Neural-network predictions for real and hypothetical materials (not first-principles results)

ML-r2SCAN+rVV10 with HSE06 band edges run on tetragonal AgAlS2(101) with a hexagonal YB2(10-11) overlayer (remark: this method failed a lab check) finished: n-SBH = 1.1 eV
ML-r2SCAN+rVV10 with HSE06 band edges run on trigonal BaMg2P2(0001) with a tetragonal Mo2N(001) overlayer (remark: this method failed a lab check) finished: n-SBH = 0.1 eV
ML-r2SCAN+rVV10 with HSE06 band edges run on trigonal BaMg2P2(0001) with a tetragonal Ti3Ge(101) overlayer (remark: this method failed a lab check) finished: n-SBH = 0.2 eV
ML-r2SCAN+rVV10 with HSE06 band edges run on orthorhombic MgTe2O5(110) with a face-centered cubic Pd(100) overlayer, fit 2 (remark: this method failed a lab check) finished: n-SBH = 2.1 eV
ML-r2SCAN+rVV10 with HSE06 band edges run on trigonal La2O3(01-11) with an orthorhombic IrGe(001) overlayer (remark: this method failed a lab check) finished: n-SBH = 2.2 eV
ML-r2SCAN+rVV10 with HSE06 band edges run on tetragonal ZnF2(100) with a body-centered cubic V(110) overlayer (remark: this method failed a lab check) finished: n-SBH = 1.1 eV
ML-r2SCAN+rVV10 with HSE06 band edges run on B3 MgTe(110) with a face-centered cubic Pd(100) overlayer (remark: this method failed a lab check) finished: n-SBH = 1.4 eV
ML-r2SCAN+rVV10 with HSE06 band edges run on cubic GaP(110) with a cubic CoSi2(111) overlayer (remark: this method failed a lab check) finished: n-SBH = 1.1 eV
ML-r2SCAN+rVV10 with HSE06 band edges run on P213 PdGa(110) on Pca21 CoAsS(010) (remark: this method failed a lab check) finished: n-SBH = 0.8 eV
ML-r2SCAN+rVV10 with HSE06 band edges run on tetragonal Cu2HgSiTe4(001) with an orthorhombic Zr3AlN(010) overlayer (remark: this method failed a lab check) finished: n-SBH = 0.4 eV
ML-r2SCAN+rVV10 with HSE06 band edges run on Fm-3m Al(100) on Pnma Ca2SiO4(100) (remark: this method failed a lab check) finished: n-SBH = 2.0 eV
ML-r2SCAN+rVV10 with HSE06 band edges run on cubic HfO2(111) with a cubic Nb3Pt(111) overlayer (remark: this method failed a lab check) finished: n-SBH = 1.5 eV
ML-r2SCAN+rVV10 with HSE06 band edges run on orthorhombic CaSc2O4(001) with an orthorhombic Ni2Si(001) overlayer (remark: this method failed a lab check) finished: n-SBH = 1.6 eV
ML-r2SCAN+rVV10 with HSE06 band edges run on RbScS2(10-14) [R-3m] with a face-centered cubic Au(111) overlayer (remark: this method failed a lab check) finished: n-SBH = 1.1 eV
ML-r2SCAN+rVV10 with HSE06 band edges run on orthorhombic Sr2PdO3(101) with a tetragonal Mn2Au(001) overlayer (remark: this method failed a lab check) finished: n-SBH = 0.5 eV
ML-r2SCAN+rVV10 with HSE06 band edges run on cubic CaSnO3(100) with a MAX-phase Ti2GaN(0001) overlayer, fit 2 (remark: this method failed a lab check) finished: n-SBH = -0.3 eV
ML-r2SCAN+rVV10 with HSE06 band edges run on orthorhombic Te2SO7(010) with a hexagonal TaS2(0001) overlayer (remark: this method failed a lab check) finished: n-SBH = 1.4 eV
ML-r2SCAN+rVV10 with HSE06 band edges run on rhombohedral SrZrN2(10-14) with a hexagonal Ti(10-10) overlayer (remark: this method failed a lab check) finished: n-SBH = -0.3 eV
ML-r2SCAN+rVV10 with HSE06 band edges run on cubic BP(111)B with a hexagonal La(0001) overlayer (remark: this method failed a lab check) finished: n-SBH = 0.9 eV
ML-r2SCAN+rVV10 with HSE06 band edges run on orthorhombic ZnSiN2(100) with a cubic LaRu2(100) overlayer, fit 2 (remark: this method failed a lab check) finished: n-SBH = 2.5 eV
ML-r2SCAN+rVV10 with HSE06 band edges run on hexagonal SrAgP(10-12) with a hexagonal Mg(10-10) overlayer (remark: this method failed a lab check) finished: n-SBH = 0.7 eV
ML-r2SCAN+rVV10 with HSE06 band edges run on orthorhombic GdAlO3(110) with a face-centered cubic Al(110) overlayer (remark: this method failed a lab check; 4f levels left out) finished: n-SBH = 2.5 eV
ML-r2SCAN+rVV10 with HSE06 band edges run on hexagonal AlN(10-10) with a tetragonal Ti5Si4(001) overlayer (remark: this method failed a lab check) finished: n-SBH = 2.5 eV
ML-r2SCAN+rVV10 with HSE06 band edges run on Fm-3m Au(111) on I-42d MgSiAs2(110) (remark: this method failed a lab check) finished: n-SBH = 0.9 eV